Approximate values: calculated results with some random noise added.

Next is lanthanum disilicate (001) on a manganese dioxide (101) substrate, where approximate r2SCAN+rVV10 with HSE06 band edges puts the conduction band offset of La₂Si₂O₇ with respect to MnO₂ at about 4.47 eV.
For a system consisting of triclinic HZO(001) [baddeleyite (001)] on a ScAlN₂(010) [wurtzite (10-10)] substrate, the approximate r2SCAN+rVV10 with HSE06 band edges conduction band offset of HfZrO₄ with respect to ScAlN₂ is about -1.4 eV.
Entry for magnesium selenide (100) on a Ba₃GeO(010) substrate: approximate r2SCAN+rVV10 with HSE06 band edges conduction band offset of MgSe with respect to Ba₃GeO = -0.25 eV.
Approximate r2SCAN+rVV10 with HSE06 band edges predicts the conduction band offset of SiC₂N₄ with respect to SnF₄ for SiC₂N₄(100) on a tin(IV) fluoride (001) substrate to be 3.3 eV.
Checked the approximate r2SCAN+rVV10 with HSE06 band edges conduction band offset of AlInP₂ with respect to Ca₃AsN for AlInP₂(100) [zincblende (110)] on a Ca₃AsN(100) substrate and got 1.3 eV.
Method: approximate r2SCAN+rVV10 with HSE06 band edges; property: conduction band offset of ZnAs₂ with respect to BaWO₄; structure: zinc diarsenide (100) on a barium tungstate (001) substrate; value: about -0.9 eV.
According to approximate r2SCAN+rVV10 with HSE06 band edges, the conduction band offset of La₂O₃ with respect to InGaP₂ for cubic lanthanum oxide (110) on an InGaP₂(112) [zincblende (110)] substrate equals about 0.8 eV.
Checked the approximate r2SCAN+rVV10 with HSE06 band edges conduction band offset of BaMg₂P₂ with respect to Tm₂O₂S for BaMg₂P₂(0001) on a thulium oxysulfide (0001) substrate (remark: 4f levels left out) and got -0.40 eV.
Evaluating the conduction band offset of SrSiO₃ with respect to NaYS₂ for C2/c SrSiO3(11-1) on R-3m NaYS2(10-11) with approximate r2SCAN+rVV10 with HSE06 band edges gives 1.60 eV.
For reference, the approximate r2SCAN+rVV10 with HSE06 band edges conduction band offset of Ba₂ZnAs₂ with respect to Sr₃Sn₂O₇ for Ibam Ba2ZnAs2(110) on Cmcm Sr3Sn2O7(100) is about 0.31 eV.
Within the approximate r2SCAN+rVV10 with HSE06 band edges approximation, the conduction band offset of LaCuOSe with respect to Si₃Ge for lanthanum copper oxyselenide (102) on a Si₃Ge(110) [diamond structure (100)] substrate takes the value about 1.0 eV.
The conduction band offset of Cu₂ZnSiS₄ with respect to SnF₃ for copper zinc silicon sulfide (110) on a SnF₃(100) substrate, according to approximate r2SCAN+rVV10 with HSE06 band edges, is 0.91 eV.
The conduction band offset of CaZn₂As₂ with respect to ZnO obtained with approximate r2SCAN+rVV10 with HSE06 band edges for CaZn₂As₂(101̄1) on a zinc oxide (101̄0) substrate is 0.95 eV.
